Ir(111) on NaCl(110) (rock salt structure) by ML-r2SCAN+rVV10 with HSE06 band edges → electron barrier 3.23 eV